Machine-learning estimates, not calculations

Within ML-estimated HSE06, Cl on O's site next to interstitial Cr in monoclinic ZrO2 in P21/c (remark: shallow levels aren't counted) is found to have a (4+/3+) CTL above the VBM of 1.72 eV.
Si-vacancy-assisted migration of Si-site La in 4H-carborundum in P6$_{3}$mc (q=-1) was studied in ML-estimated r2SCAN, where its migration barrier equals 4.46 eV.
Cd at a substitutional site paired with a C interstitial in elemental silicon-I was studied in surrogate HSE06, where its association energy (energy released on pairing) for Cd$_{\mathrm{Si}}$′ + C$_{\mathrm{i}}^{×}$ ⇌ (Cd$_{\mathrm{Si}}$-C$_{\mathrm{i}}$)′ equals 1.3 eV.
Si replacing Ga paired with Sr replacing Ga in zinc blende gallium monoarsenide in F$\bar{4}$3m was studied in surrogate HSE06, where its association energy (energy released on pairing) for neutral defects equals 1.7 eV.
Within ML-predicted HSE06, Na replacing Ga paired with Si replacing Ga in β-gallium sesquioxide is found to have an association energy (energy released on pairing) for Na$_{\mathrm{Ga}}$′′ + Si$_{\mathrm{Ga}}^{•}$ ⇌ (Na$_{\mathrm{Ga}}$-Si$_{\mathrm{Ga}}$)′ of 0.99 eV.
Au interstitial migration in fluorite-type calcium difluoride in Fm$\bar{3}$m (q=+3) was studied in surrogate HSE06, where its migration barrier equals 2.18 eV.
Within ML-predicted HSE06, Hf replacing Ga paired with N replacing As in CuAu-I ordered InGaAs$_{2}$ (alloy with ordered site occupancy) is found to have an association energy (energy released on pairing) for Hf$_{\mathrm{Ga}}^{•}$ + N$_{\mathrm{As}}^{×}$ + e⁻ ⇌ (Hf$_{\mathrm{Ga}}$-N$_{\mathrm{As}}$)$^{×}$ of 0.32 eV.
S migration by the interstitial mechanism in HfO2 in Pca21 (polar orthorhombic, charge 0) was studied in ML-r2SCAN, where its migration barrier equals 0.92 eV.
Mo replacing Al paired with Nb replacing Al in sapphire (aluminum(III) oxide) was studied in ML-HSE06, where its association energy (energy released on pairing) for neutral defects equals 0.86 eV.
Within ML-estimated HSE06, Sb replacing Ge paired with a Cr interstitial in rutile germanium(IV) oxide is found to have an association energy (energy released on pairing) for neutral defects of 0.26 eV.
La replacing Ga paired with O replacing N in α-gallium mononitride was studied in ML-predicted HSE06, where its association energy (energy released on pairing) for E$_{F}$ at the VBM equals 0.37 eV.
Al on In's site next to Si on Zn's site in InGaZnO4 in P2/m (an ordered alloy) was studied in ML-predicted HSE06, where its association energy (energy released on pairing) for Al$_{\mathrm{In}}^{×}$ + Si$_{\mathrm{Zn}}^{••}$ ⇌ (Al$_{\mathrm{In}}$-Si$_{\mathrm{Zn}}$)$^{••}$ equals 0.04 eV.
Al replacing Si paired with In replacing Si in β-trisilicon tetranitride in P6$_{3}$/m was studied in estimated HSE06 (remark: shallow levels aren't counted), where its (0/-) CTL above the VBM equals 0.61 eV.
Within estimated HSE06, Be on In's site next to La on In's site in bixbyite In2O3 in Ia-3 (remark: shallow levels aren't counted) is found to have a (0/-) CTL above the VBM of 1.32 eV.
Sc replacing Zr paired with a Co interstitial in monoclinic hafnium zirconate in Pc (alloy with ordered site occupancy) was studied in estimated HSE06 (remark: shallow levels aren't counted), where its (+/0) CTL below the CBM equals 2.61 eV.
Within ML-HSE06, Cl on S's site next to S on Mo's site in 2H-MoS2 in P63/mmc (remark: shallow levels aren't counted) is found to have a (+/0) CTL above the VBM of 0.32 eV.
Mn replacing Al paired with a H interstitial in w-aluminium nitride was studied in estimated HSE06, where its association energy (energy released on pairing) for neutral defects equals 3.09 eV.
I replacing O paired with Mg replacing Si in α-quartz silicon(IV) oxide was studied in ML-estimated HSE06, where its association energy (energy released on pairing) for neutral defects equals 7.21 eV.
Nb-vacancy-assisted migration of Nb-site F in bcc columbium in Im$\bar{3}$m was studied in ML-estimated r2SCAN, where its migration barrier equals 1.06 eV.
Within ML-predicted HSE06, Hf replacing La paired with Re replacing La in hexagonal lanthanum sesquioxide in P$\bar{3}$m1 (remark: shallow levels aren't counted) is found to have a (0/-) CTL above the VBM of 4.5 eV.
Within surrogate HSE06, Zr replacing Cu paired with a Fe interstitial in cubic red copper oxide in Pn$\bar{3}$m is found to have an association energy (energy released on pairing) for E$_{F}$ at midgap of -0.02 eV.
P on Si's site next to interstitial Ni in zinc-blende SiGe in F-43m (an ordered alloy) was studied in ML-estimated HSE06, where its association energy (energy released on pairing) for P$_{\mathrm{Si}}^{•}$ + Ni$_{\mathrm{i}}^{×}$ ⇌ (P$_{\mathrm{Si}}$-Ni$_{\mathrm{i}}$)$^{•}$ equals 0.02 eV.